Estimated by a model fitted to DFT

At the surrogate hybrid DFT (HSE06) level, an iron atom occupying a boron lattice site neighboring the sodium interstitial (Fe(B)–Naᵢ) in hexagonal BN shows an association energy (> 0 is attractive) for neutral pair from neutral constituents of 3.86 eV.
According to ML-estimated hybrid DFT (HSE06), N on O's site next to Sn on Al's site in theta-Al2O3 (C2/m) has an association energy (> 0 is attractive) for N(O)[+1] + Sn(Al)[+1] ⇌ (N(O)–Sn(Al))[+2] of -0.58 eV.